Estimated by a model fitted to DFT

HfZrO4(001) (P2_1) [ferroelectric hafnia (100)]/PbF2(111) (Fm-3m) interface | ML-r2SCAN+rVV10 | work of separation 1.56 J/m²
Ni(111)/GeO2(101) (rutile type) interface | ML-r2SCAN+rVV10 (remark: this method failed a lab check: a work of adhesion's change between two substrates) | work of separation 1.93 J/m²
Ce(001) on Ti-ended PbTiO3(100) (tetragonal perovskite structure) | ML-r2SCAN+rVV10 (remark: this method failed a lab check: a work of adhesion's change between two substrates) | work of separation 2.55 J/m²
V3S(110) (I-42m)/ZnSe(110) (F-43m) interface | ML-r2SCAN+rVV10 (remark: this method failed a lab check: work of separation) | work of separation 1.25 J/m²